Machine-learning estimates, not calculations

Formula	Theory	Remark	W_sep [J/m2]
D022 NbGa3 (001) on a tetragonal CuBSe2 (110) substrate	ML-predicted r2SCAN+rVV10	this method failed a lab check: work of separation	0.94
trigonal GeO2 (10-10) on an orthorhombic Ge2ON2 (100) substrate	ML-predicted r2SCAN+rVV10	-	4.04
P6/mmm YSi2(10-10) on Fm-3m Rh(110)	ML-predicted r2SCAN+rVV10	-	4.94
B2 TbMg (110) on a tetragonal CuAlSe2 (110) substrate	ML-predicted r2SCAN+rVV10	this method failed a lab check: work of separation	1.77
fcc Co (100) on a cubic Pd13Te3 (100) substrate	ML-predicted r2SCAN+rVV10	-	3.28
P-6m2 MoP(0001) on Cmcm YSi(111)	ML-predicted r2SCAN+rVV10	-	3.72
cubic V3Sb (110) on a rhombohedral SrCN2 (01-12) substrate	ML-predicted r2SCAN+rVV10	this method failed a lab check: work of separation	1.85
Fm-3m PaAs(100) on P-3m1 SrZn2As2(10-11)	ML-predicted r2SCAN+rVV10	this method failed a lab check: work of separation	1.22
Fm-3m Cu(100) on Pnma LaBO3(101)	ML-predicted r2SCAN+rVV10	this method failed a lab check: work of separation	0.89
Pnma Pt2Ge3(100) on F-43m CdTe(111)B	ML-predicted r2SCAN+rVV10	this method failed a lab check: work of separation	1.23
orthorhombic MoO3 (100) on a tetragonal Tb2O2Te (102) substrate	ML-predicted r2SCAN+rVV10	-	1.1
tetragonal MoSi2 (001) on a monoclinic In2Ge2O7 (010) substrate	ML-predicted r2SCAN+rVV10	this method failed a lab check: work of separation	2.43